Surrogate-model predictions

- bixbyite In2O3 in Ia-3, Ca_In-Si_In complex: ML-HSE06 fixed-charge binding energy (q = +1) 0.76 eV
- beta-Si3N4 in P63/m, single Al atom replacing Si immediately neighbouring one As atom in place of a host Si atom: surrogate HSE06 charge-conserving binding energy for Al_Si(-1) + As_Si(-1) → Al_Si–As_Si(-2) -0.39 eV
- diamond, Be_i-K_i pair: ML-predicted HSE06 binding energy (positive if they attract) (Be_i(+1) + K_i(+1) → Be_i–K_i(+2)) -0.75 eV
- CuAu-I ordered InGaAs2, nearest-neighbor pair of Cl on the As site and C replacing an In atom, an ordered alloy: surrogate HSE06 fixed-charge binding energy (q = +1) 0.97 eV
- diamond cubic Si in Fd-3m, single Zn atom replacing Si with the Mn_i defect as its nearest neighbour: ML-predicted HSE06 binding energy of the 0 complex 2.01 eV
- zinc-blende BAs, Hf substituting for B as a nearest neighbour of the Li_B substitutional defect: ML-HSE06 energy released by the reaction Hf_B(+1) + Li_B(-1) → Hf_B–Li_B(0) 0.77 eV
- monoclinic HfO2, substitutional Be on the Hf site directly beside the N interstitial: ML-estimated HSE06 binding energy (attraction positive) for Be_Hf(-1) + N_i(+2) → Be_Hf–N_i(+1) 3.72 eV
- 2H-WSe2 in P63/mmc, carbon in place of one selenium atom paired with strontium on the tungsten site: estimated HSE06 energy gain upon C_Se(0) + Sr_W(+1) → C_Se–Sr_W(+1) 1.36 eV
- wurtzite GaN in P63mc, Hf_Ga-Sb_Ga complex: ML-predicted HSE06 binding energy of the neutral pair -0.25 eV
- cubic Y2O3 in Ia-3, one Na atom in an interstitial position in the first coordination shell of the Ge-on-Y substitution: ML-predicted HSE06 binding energy for Ge_Y(-3) + Na_i(+1) → Ge_Y–Na_i(-2) 1.6 eV
- α-Al2O3, complex of the Zn-on-Al substitution and the Ca_Al substitutional defect at nearest-neighbour separation: ML-predicted HSE06 binding energy when E_F lies at mid-gap -0.44 eV
- monoclinic ZrO2, Na_Zr-F_i complex: estimated HSE06 charge-conserving binding energy for Na_Zr(-1) + F_i(-1) → Na_Zr–F_i(-2) 1.53 eV
- α-quartz SiO2, complex of Al on the Si site and interstitial O: estimated HSE06 binding energy (attraction positive) for Al_Si(-1) + O_i(-2) → Al_Si–O_i(-3) -1.47 eV
- rutile SnO2 in P42/mnm, complex of strontium replacing a tin atom and interstitial copper: estimated HSE06 binding energy (positive if they attract) (Fermi level at mid-gap) 2.2 eV
- h-BN, C on N's site next to W on B's site: estimated HSE06 charge-conserving binding energy for C_N(0) + W_B(+2) → C_N–W_B(+2) 2.78 eV
- HfSiO4 in I41/amd, tantalum substituting for silicon next to interstitial beryllium: ML-estimated HSE06 E_B (neutral) 1.24 eV
- wurtzite AlN in P63mc, nearest-neighbour configuration of the Ca-on-Al substitution and a single N interstitial: estimated HSE06 pair binding energy (Ca_Al(0) + N_i(+1) → Ca_Al–N_i(+1)) 1.24 eV
- monoclinic Ga2O3, complex of C occupying one O site and a single Ga atom replacing O at nearest-neighbour separation: ML-estimated HSE06 binding energy (positive if they attract) (Fermi level at the host's own trapped hole's level) -4.89 eV
- 4H-SiC, Ti_Si substitution beside a Nb atom occupying a Si site: estimated HSE06 binding energy associated with Nb_Si(-1) + Ti_Si(0) → Nb_Si–Ti_Si(-1) 0.32 eV
- ZB GaAs, nearest-neighbor pair of Ni substituting for Ga and a Ge_Ga substitution: ML-estimated HSE06 binding energy (positive if they attract) (Fermi level at mid-gap) 0.24 eV
- rhombohedral LaAlO3, As-on-Al substitution as a nearest neighbour of a single W atom replacing Al: ML-estimated HSE06 charge-conserving binding energy for As_Al(+2) + W_Al(+3) → As_Al–W_Al(+5) -0.71 eV
- 2H-MoS2, aluminum substituting for molybdenum next to indium replacing a molybdenum atom: ML-predicted HSE06 pair binding energy (Al_Mo(-1) + In_Mo(-1) → Al_Mo–In_Mo(-2)) -0.16 eV
- zinc-blende InP, S_P-In_i complex: estimated HSE06 binding energy (positive if they attract) (between neutral defects) -0.02 eV
- MgO, vanadium interstitial neighboring Li incorporated on the Mg sublattice: ML-predicted HSE06 E_bind (positive if bound) for Fermi energy at the conduction band edge 0.36 eV
- zinc-blende CdTe in F-43m, I_Te-Sc_Cd complex: ML-estimated HSE06 association energy for I_Te(+1) + Sc_Cd(+1) + 2 e⁻ → I_Te–Sc_Cd(0) -0.07 eV
- B4 ZnO, Ag on Zn's site next to Sc on Zn's site: surrogate HSE06 binding energy with pair and constituents neutral 1.97 eV
- zircon, ZrSiO4, Be_i defect and the Y_Si substitutional defect on neighbouring sites: surrogate HSE06 binding energy of the neutral pair 4.14 eV
- zinc-blende SiGe in F-43m, P on Ge's site next to interstitial vanadium (V, which isn't a vacancy), an ordered alloy: ML-estimated HSE06 hybrid DFT E<sub>bind</sub> for P<sub>Ge</sub><sup>•</sup> + vanadium<sub>i</sub><sup>×</sup> → (P<sub>Ge</sub>-vanadium<sub>i</sub>)<sup>•</sup> (isolated defects minus complex) 0.25 eV
- zinc-blende GaSb, Sr atom occupying a Ga site beside a Re_Ga substitution: ML-HSE06 pair binding energy at total charge 0 0.31 eV
- diamond-cubic Ge, first-neighbour pair formed by Sn substituting for Ge and the Te-on-Ge substitution: surrogate HSE06 stabilization energy of the pair in Sn_Ge(0) + Te_Ge(+2) → Sn_Ge–Te_Ge(+2) 0.06 eV